Within ML-r2SCAN, Ta in Al at 800 K is found to have a ΔG<sub>seg</sub> at grain boundaries of -0.31 eV.

InSbS4 (space group I-4) was studied in ML-r2SCAN, where its clamped-ion permittivity ε<sub>∞</sub> computed with the r2SCAN functional equals 5.45.

Within ML-r2SCAN+rVV10, the rhombohedral AlSc<sub>3</sub>Na<sub>4</sub>S<sub>8</sub> (10-11) surface (space group R-3m) is found to have an ionization energy of 5.12 eV.

A dilute Co solute in face-centered cubic Pd was studied in ML-r2SCAN, where its solution enthalpy referenced to the pure solute element equals -0.13 eV.

amorphous Hf55Si38Ti7 oxide was studied in ML-r2SCAN+rVV10 (remark: a learned potential made the glass), where its formation energy per atom equals -3.38 eV atom⁻¹.

monoclinic VInBaF<sub>6</sub> (space group C2) was studied in ML-r2SCAN+U (remark: without LO-TO splitting), where its highest-frequency Γ mode without LO–TO splitting equals 509 cm⁻¹.

Within ML-r2SCAN, Cu2TaO3 (space group P1) is found to have an estimated band-gap energy of 0.00 eV.

Within ML-r2SCAN with HSE06 band edges, NiSi<sub>2</sub> on diamond (001) (remark: this method failed a lab check) is found to have a Schottky barrier height for electrons of 4.56 eV.

the tetragonal Y<sub>3</sub>Zr (101) surface (space group P4/nmm) was studied in ML-LDA, where its surface formation energy equals 1.24 J m⁻².

Within ML-r2SCAN, orthorhombic Nb<sub>2</sub>BaO<sub>4</sub> (space group Pbcn) is found to have an ε(0) of 13.3.

Within ML-HSE06, hexagonal Al<sub>2</sub>Zn<sub>2</sub>PN<sub>5</sub> (space group P6<sub>3</sub>22) is found to have a high-frequency dielectric constant of 4.61.

As8P3 (space group R-3c) was studied in ML-r2SCAN+rVV10, where its incompressibility equals 31.4 GPa.

Within ML-r2SCAN, the cubic AlTi<sub>3</sub>C<sub>4</sub> (111) surface (space group Pm-3m) is found to have a work function Φ of 4.55 eV.

CuTe (001) [Pmmn] on a BaAl<sub>2</sub>Te<sub>4</sub> (100) [P4/nbm] substrate was studied in ML-r2SCAN+rVV10 with HSE06 band edges (remark: this method failed a lab check), where its Schottky barrier height for electrons equals 1.05 eV.

Within ML-r2SCAN+rVV10, monoclinic Sn<sub>2</sub>AgSbSe<sub>4</sub> (space group P2/m) is found to have an estimated band-gap energy of 0.00 eV.

Within ML-r2SCAN, SrCoZnP (space group P4/nmm) is found to have an ω<sub>p</sub> of 4.73 eV.

Within ML-r2SCAN+rVV10 with HSE06 band edges, the CaS (100) [Fm-3m]/SrS (100) [Fm-3m] interface is found to have a valence band offset E<sub>v</sub>(film) − E<sub>v</sub>(substrate) of 0.09 eV.

orthorhombic ZnPt<sub>2</sub>Ba<sub>2</sub> (space group Fdd2) was studied in ML-r2SCAN, where its ω<sub>p</sub> equals 2.43 eV.

a film of SrSb<sub>2</sub>O<sub>6</sub> (11-20) [P-31m] on CuAlO<sub>2</sub> (01-12) [R-3m] was studied in ML-r2SCAN+rVV10 (remark: this method failed a lab check), where its W<sub>sep</sub> equals 1.37 J m⁻².

the rhombohedral IrFe<sub>12</sub>Cr<sub>3</sub>Ti (10-14) surface (space group R3m) was studied in an ML model of the study of adsorption in HSE06 (starting from r2SCAN's structures), where its CO adsorption energy (HSE06) equals -2.28 eV.

Within ML-r2SCAN+rVV10, amorphous Si<sub>0.54</sub>Mg<sub>0.46</sub>O<sub>1.12</sub>N<sub>0.28</sub> (remark: a learned potential made the glass) is found to have a mass density ρ<sub>m</sub> of 2.82 g/cm^3.

Within ML-PBEsol, monoclinic Sn<sub>5</sub>Ge<sub>4</sub> (space group C2/m) is found to have an estimated band-gap energy of 0.00 eV.

amorphous (Nb<sub>2</sub>O<sub>5</sub>)<sub>0.6</sub>(TiO<sub>2</sub>)<sub>0.256</sub>(PbO)<sub>0.144</sub> was studied in ML-r2SCAN with HSE06's shift (remark: a learned potential made the glass; this method failed a lab check), where its estimated Tauc band gap equals 4.05 eV.

hexagonal Mg<sub>3</sub>Sn<sub>2</sub>O<sub>9</sub>H<sub>4</sub> (space group P6<sub>3</sub>cm) was studied in ML-HSE06, where its estimated band-gap energy equals 4.26 eV.